Estimates for ideal, clean interfaces

## tetragonal PdHg (110) covered by trigonal platinum diselenide (0001)
estimated r2SCAN+rVV10 results
work of separation: 0.8 J/m²

## cerium (001) deposited on baddeleyite-type hafnium oxide (001)
estimated r2SCAN+rVV10 results
remark: this method failed a lab check: a work of adhesion's change between two substrates
work of separation: 2.09 J/m²

## B35 CoSn (0001) covered by monoclinic tantalum diarsenide (10-1)
estimated r2SCAN+rVV10 results
work of separation: 2.52 J/m²

## trigonal samarium oxysulfide (01-11) covered by tetragonal Rb2HgO2 (101)
estimated r2SCAN+rVV10 results
work of separation: 0.74 J/m²